Surrogate-model predictions

monoclinic HfO2 in P21/c, nearest-neighbour configuration of substitutional As on the O site and one Mg atom in place of a host Hf atom; ML-HSE06; binding energy of the -2 complex 0.65 eV
diamond, P_C-O_i complex; ML-HSE06 (remark: shallow levels aren't counted); +1/-1 level relative to the VBM 2.57 eV